Estimated by a model fitted to DFT

| crystal | method | remark | work of separation [J/m²] |
|---|---|---|---|
| Mo2GaC(0001) on an Y2BiO2(101) substrate | surrogate r2SCAN+rVV10 | - | 2.2 |
| interface between beryllium(0001) and MnP-type platinum silicide (011) | surrogate r2SCAN+rVV10 | this method has passed no lab check, and failed one on pairs that react | 2.1 |
| silver aluminum sulfide (110) on a CaGeN2(110) substrate | surrogate r2SCAN+rVV10 | - | 1.1 |
| manganese dioxide (100) on an arsenic trisulfide (010) substrate | surrogate r2SCAN+rVV10 | - | 0.5 |